{"formula": "MoB(110) with a Re(0001) overlayer", "xc": "ML-r²SCAN+rVV10", "remark": "this method failed a lab check", "work of separation [J/m²]": 4.74}
{"formula": "PtSi gate electrode on amorphous HfSiO4, with 7 O/nm² at the interface", "xc": "ML-r²SCAN", "remark": "a learned potential made the glass", "unrelaxed work of separation [J/m²]": 2.10}
{"formula": "monoclinic La3EuB4O12", "sg": "Pm, no. 6", "xc": "ML-r²SCAN", "shear modulus [GPa]": 44.1}
{"formula": "Cu5ZnGa2", "sg": "I4/mmm", "case": "Ga and Cu on each other's sites, charge: 0", "xc": "ML-r²SCAN", "energy to exchange two nearby atoms [eV]": 0.21}
{"formula": "SrMgSi2S6", "sg": "I4/mcm", "xc": "ML-r²SCAN+rVV10", "hole mass [m_e]": 1.69}
{"formula": "R-3m PtCoO2(0001) on P42/mnm SnO2(100)", "xc": "ML-r²SCAN+rVV10", "remark": "this method failed a lab check", "work of separation [J/m²]": 3.28}
{"formula": "Li2Se(110) (Fm-3m)/SrY2O4(100) (Pnma) stack", "xc": "ML-r²SCAN+rVV10", "remark": "this method failed a lab check", "work of separation [J/m²]": 0.85}
{"formula": "hexagonal MgTcN2", "sg": "P63/mmc, no. 194", "case": "point defect Tc_{i}", "xc": "ML-HSE06", "remark": "further charges may be stable", "transition level above valence band (+1/0) [eV]": 1.07}
{"formula": "tetragonal NiInGa2", "sg": "P4/mmm, no. 123", "xc": "ML-r²SCAN", "bulk modulus [GPa]": 88}
{"formula": "PtCoO2(0001) (R-3m) on a FeP2(010) (Pnnm) substrate", "xc": "ML-r²SCAN+rVV10 with HSE06 band edges", "remark": "this method failed a lab check", "electron barrier [eV]": 0.46}
{"formula": "non-crystalline Al0.44Ta0.42Hf0.14O1.99", "xc": "ML-r²SCAN+rVV10", "remark": "a learned potential made the glass", "density [g/cm³]": 6.47}
{"formula": "tetragonal BaCrHfO6", "sg": "P-421m, no. 113", "xc": "ML-r²SCAN", "hole mass [m_e]": 3.3}
{"formula": "monoclinic Ni3Mn3V4O16", "sg": "C2, no. 5", "xc": "ML-r²SCAN+U", "bulk modulus [GPa]": 124}
{"formula": "LiF(001) with a Sb(0001) overlayer", "xc": "ML-r²SCAN+rVV10 with HSE06 band edges", "electron barrier [eV]": 6.32}
{"formula": "Co3(FeO3)2", "sg": "Pnnm", "xc": "ML-PBEsol+U", "electronic permittivity": 6.91}
{"formula": "non-crystalline Ta0.61Si0.31Zr0.08O2.305", "xc": "ML-r²SCAN", "remark": "a learned potential made the glass", "static dielectric constant": 12.2}